Values estimated by a neural network for possibly hypothetical materials

According to ML-r2SCAN+rVV10 with HSE06 band edges, β-TeO3 (0001)/hexagonal AcBr3 (11-20) has a valence offset (film less substrate) of -1.5 eV.
At the ML-r2SCAN+rVV10 with HSE06 band edges level, cubic Ar (100)/cubic AlAs (110) shows a valence offset (film less substrate) of -5.4 eV.